Machine-learning estimates, not calculations

{"compound": "In (001) (I4/mmm)/MgCu2 (100) (Fd-3m) junction", "method": "ML-predicted r²SCAN+rVV10", "work of separation [J m-2]": 2.1}
{"compound": "I4/m Hf5Te4(100) on Pnma IrSi(011)", "method": "ML-predicted r²SCAN+rVV10", "work of separation [J m-2]": 1.5}
{"compound": "P-6m2 MoC(10-11) on F-43m CdTe(110)", "method": "ML-predicted r²SCAN+rVV10", "remark": "this method failed a lab check: work of separation", "work of separation [J m-2]": 1.4}
{"compound": "FePt (100) (P4/mmm)/Pt2Ge (11-21) (P-62m) junction", "method": "ML-predicted r²SCAN+rVV10", "work of separation [J m-2]": 3.5}
{"compound": "Er (10-10) (P63/mmc)/CaS (100) (Fm-3m) junction", "method": "ML-predicted r²SCAN+rVV10", "remark": "this method failed a lab check: work of separation", "work of separation [J m-2]": 0.9}
{"compound": "TaN (10-10) (P-6m2)/WC (10-11) (P-6m2) junction", "method": "ML-predicted r²SCAN+rVV10", "work of separation [J m-2]": 3.7}
{"compound": "NbO (110) (Pm-3m)/Ti (10-10) (P63/mmc) junction", "method": "ML-predicted r²SCAN+rVV10", "work of separation [J m-2]": 3.5}
{"compound": "Sr2PdO3 (001) (Immm)/CdS (110) (F-43m) junction", "method": "ML-predicted r²SCAN+rVV10", "work of separation [J m-2]": 0.7}
{"compound": "R-3m LiPb(10-11) on P63/mcm Ti5Si3(10-10)", "method": "ML-predicted r²SCAN+rVV10", "work of separation [J m-2]": 2.3}
{"compound": "Re(0001) on RuB2(210) (ruthenium diboride structure)", "method": "ML-predicted r²SCAN+rVV10", "remark": "this method has passed no lab check, and failed one on pairs that react", "work of separation [J m-2]": 4.4}
{"compound": "YCo5 (11-21) (P6/mmm)/MgI2 (0001) (P-3m1) junction", "method": "ML-predicted r²SCAN+rVV10", "remark": "this method failed a lab check: work of separation", "work of separation [J m-2]": 0.5}
{"compound": "CoB (210) (Pnma)/CaH2 (011) (Pnma) junction", "method": "ML-predicted r²SCAN+rVV10", "remark": "this method failed a lab check: work of separation", "work of separation [J m-2]": 1.7}
{"compound": "MnAl (001) (P4/mmm)/VRh3 (100) (Pm-3m) junction", "method": "ML-predicted r²SCAN+rVV10", "work of separation [J m-2]": 5}
{"compound": "Nb (100) (Im-3m)/GeO2 (100) (P42/mnm) junction", "method": "ML-predicted r²SCAN+rVV10", "remark": "this method failed a lab check: work of separation", "work of separation [J m-2]": 3.9}
{"compound": "Si3N4 (10-10) (P31c)/HgCdTe2 (100) (P-4m2) [zincblende (110)] junction", "method": "ML-predicted r²SCAN+rVV10", "work of separation [J m-2]": 0.9}
{"compound": "Pm-3m SrTl(110) on P63/mmc LaSeF(10-12)", "method": "ML-predicted r²SCAN+rVV10", "remark": "this method failed a lab check: work of separation", "work of separation [J m-2]": 1.4}
{"compound": "Fd-3m Ge(110) on P-43m Cu3NbS4(110)", "method": "ML-predicted r²SCAN+rVV10", "work of separation [J m-2]": 1.1}
{"compound": "P6/mmm ScB2(11-20) on Pnma Ca2GeO4(100)", "method": "ML-predicted r²SCAN+rVV10", "remark": "this method failed a lab check: work of separation", "work of separation [J m-2]": 1.6}
{"compound": "WN (10-10) (P-6m2)/GdSb (100) (Fm-3m) junction", "method": "ML-predicted r²SCAN+rVV10", "work of separation [J m-2]": 1.7}
{"compound": "Cu3Sn (001) (Pmmn)/Pt2Te3 (0001) (R-3m) junction", "method": "ML-predicted r²SCAN+rVV10", "work of separation [J m-2]": 0.7}
{"compound": "Nb2C (100) (Pnma)/VH2 (111) (Fm-3m) junction", "method": "ML-predicted r²SCAN+rVV10", "work of separation [J m-2]": 2.7}
{"compound": "Im-3m Mo(100) on R-3m CuFeO2(01-12)", "method": "ML-predicted r²SCAN+rVV10", "remark": "this method failed a lab check: work of separation", "work of separation [J m-2]": 2.5}
{"compound": "Nb2GaC (0001) (P63/mmc)/K2S (111) (Fm-3m) junction", "method": "ML-predicted r²SCAN+rVV10", "remark": "this method failed a lab check: work of separation", "work of separation [J m-2]": 0.8}
{"compound": "Rh (111)/Y-ended YB2 (11−21) (aluminium diboride type) stack", "method": "ML-predicted r²SCAN+rVV10", "remark": "this method has passed no lab check, and failed one on pairs that react", "work of separation [J m-2]": 3.5}